Properties predicted by machine learning for real and hypothetical materials.

Task: estimate the ML-r²SCAN result for Nb2Co5GeB2 (space group P4/mbm).
Answer: plasma frequency 2.81 eV

Q: What does ML-r²SCAN give for Ti$_3$WSi$_4$As$_4$ (space group P4$_2$/mmc)?
A: The estimated band gap is 0.00 eV.

Q: What does ML-r²SCAN give for the BiRu–a-HfO$_2$ interface, with 4.5 interfacial O atoms per nm² (remark: a learned potential made the glass; this method failed a lab check)?
A: The effective work function is 4.92 eV.

Q: What does ML-r²SCAN give for the Pb$_3$Ti–a-ZrO$_2$ interface, with 2 interfacial O atoms per nm² (remark: a learned potential made the glass)?
A: The unrelaxed work of separation is 2.01 J/m².

Task: estimate the ML-r²SCAN result for the (110) face of NdRhGe (space group Pnma).
Answer: work function 3.27 eV

Task: estimate the ML-r2SCAN with hybrid band edges result for a 1L WS$_2$ channel with an a-Si$_{0.8}$B$_{0.2}$O$_{1.9}$ dielectric (remark: a learned potential made the glass; this method failed a lab check).
Answer: electron barrier 3.04 eV

Task: estimate the ML-r²SCAN result for Y$_2$NiSnSe$_6$ (space group Pbcn).
Answer: static dielectric constant 23.1

Q: What does ML-r²SCAN give for the (010) face of Mg$_2$CdBi$_2$ (space group P2$_1$/m)?
A: The surface energy is 0.37 J/m2.

Q: What does ML-r2SCAN with HSE06 band edges give for the ZrCu$_5$/ZnO(0001) interface (remark: this method failed a lab check)?
A: The electron barrier is -0.81 eV.

Q: What does an ML model of the study of adsorption in HSE06+D4 (starting from r2SCAN's structures) give for the (112) surface of V12IrGa3 (space group Pmmm)?
A: The adsorption energy of S by HSE06+D4 is -3.71 eV.

Q: What does ML-HSE06 give for the (110) face of Cs$_2$SCl$_6$ (space group Fm$\bar{3}$m) (from the bulk band edges)?
A: The ionization energy is 7.26 eV.

Q: What does ML-r2SCAN+rVV10 with HSE06 band edges give for LaOF(100) (P4/nmm) grown on SnF$_3$(100) (Fm$\bar{3}$m)?
A: The valence offset (film less substrate) is -0.34 eV.